Rough figures, taken from calculations and perturbed at random

* α-Al2O3 in R-3c, first-neighbour pair formed by the C_O substitutional defect and a single C atom replacing O: approximate HSE06 (remark: C_O–C_O(+8) may not be converged; C_O–C_O(+6) may not be converged; the host may rearrange around C_O–C_O(+8); a level of C_O–C_O may be missing) transition level above valence band (+8/+6) 0.6 eV